A fitted model's guesses (not first-principles results):

compound & method & remark & electron barrier from the first layer into the second [eV] \\
\hline
Al$_{0.375}$Ga$_{0.625}$As$_{0.4375}$Sb$_{0.5625}$/In$_{0.5625}$Al$_{0.4375}$Sb interface (substrate: GaSb(110)) & ML-HSE06+SOC & this method failed a lab check & 0.46 \\
GaAs/In0.1875Al0.8125As0.25Sb0.75 on GaAs(001) & ML-HSE06+SOC & this method failed a lab check & 0.01 \\
AlSb/Al$_{0.0625}$Ga$_{0.9375}$Sb interface (substrate: InP(001)) & ML-HSE06+SOC & this method failed a lab check & 0.05 \\
Si0.84375Ge0.15625/Si0.46875Ge0.53125 on Si0.5Ge0.5(001) & ML-HSE06+SOC & this method failed a lab check & 0.35 \\